Machine-learning estimates for known or invented materials

[ML-DFT (r2SCAN)] C58B38H4 glass (2.531 g/cc) (remark: a learned potential made the glass): static dielectric constant = 14.4
[ML-DFT (r2SCAN)] (K2O)0.562(WO3)0.312(ZnO)0.125 glass (remark: a learned potential made the glass): static dielectric constant = 9.1
[ML-DFT (r2SCAN)] Al0.37La0.33B0.3O0.863N0.425 glass (remark: a learned potential made the glass): static dielectric constant = 14.5
[ML-DFT (r2SCAN)] Ge12Se12S76 glass (at.%) (remark: a learned potential made the glass): static dielectric constant = 5.25
[ML-DFT (r2SCAN)] amorphous Si18Se48S34 (remark: a learned potential made the glass): static dielectric constant = 5.67
[ML-DFT (r2SCAN)] (SiO2)0.77(MgO)0.17(HfO2)0.06 glass (remark: a learned potential made the glass): static dielectric constant = 5.27
[ML-DFT (r2SCAN)] amorphous Mg52Sn48 oxide (remark: a learned potential made the glass): static dielectric constant = 13.0
[ML-DFT (r2SCAN)] (Al2O3)0.399(SiO2)0.517(CaO)0.084 glass (remark: a learned potential made the glass): static dielectric constant = 6.69
[ML-DFT (r2SCAN)] amorphous Sb25Ge2S57Si16 (remark: a learned potential made the glass): static dielectric constant = 11.5
[ML-DFT (r2SCAN)] amorphous Ti44Hf33Co20Si3 oxide (remark: a learned potential made the glass): static dielectric constant = 21.2
[ML-DFT (r2SCAN)] (HfO2)0.913(Al2O3)0.087 glass (remark: a learned potential made the glass): static dielectric constant = 17.7
[ML-DFT (r2SCAN)] Mg13Ni9S78 glass (at.%) (remark: a learned potential made the glass): static dielectric constant = 7.8